{"formula": "triclinic Al2 Se3 Te1 Zn1", "sg": "P1", "case": "Al antisite on the Zn site", "xc": "ML-r2SCAN+rVV10 with HSE06 band edges", "remark": "further charges may be stable", "(0/+) charge transition level above the VBM [eV]": 2.61}
{"formula": "hexagonal Zr", "sg": "P63/mmc", "case": "dilute Te impurity", "xc": "ML-DFT-r2SCAN", "heat of solution with respect to the pure elemental solute [eV]": -1.09}
{"formula": "ZnCoO(BO3)", "sg": "P1", "xc": "ML-r2SCAN+U", "rigidity modulus [GPa]": 55}
{"formula": "P30Ge15Se51Nb4 glass", "xc": "ML-r2SCAN+rVV10", "remark": "a learned potential made the glass", "ρ [g/cm³]": 3.88}
{"formula": "Zr5Pb3 contact on Si(111), with Hf segregated at the interface", "xc": "ML-r2SCAN with HSE06 band edges", "remark": "this method failed a lab check", "n-type SBH [eV]": 0.27}
{"formula": "amorphous Si74Al21Sr5 oxynitride with 23% N", "xc": "ML-DFT-HSE06", "remark": "a learned potential made the glass", "predicted bandgap energy with band tails included [eV]": 4.78}
{"formula": "Na2CdSiGe2Te7", "sg": "C2", "xc": "ML-r2SCAN+rVV10", "formation energy per atom [eV per atom]": -0.40}
{"formula": "crystalline TaYN2/a-ZrO2 gate stack", "xc": "ML-DFT-r2SCAN", "remark": "a learned potential made the glass; this method failed a lab check", "effective work function (EWF) [eV]": 3.59}
{"formula": "film of Al(001) on scheelite-type PbWO4(101)", "xc": "ML-r2SCAN+rVV10 with HSE06 band edges", "n-type SBH [eV]": 1.41}
{"formula": "Ba6Zr2CrTaMo2O18", "sg": "Immm", "xc": "ML-r2SCAN+U", "incompressibility [GPa]": 168}
{"formula": "orthorhombic B3 Nb1 Zr1", "sg": "Cmcm", "xc": "ML-DFT-r2SCAN", "incompressibility [GPa]": 255}
{"formula": "triclinic Ca2 Hf1 Mn2 Se12 Ti3", "sg": "P-1", "xc": "ML-DFT-r2SCAN", "formation energy per atom [eV per atom]": -1.42}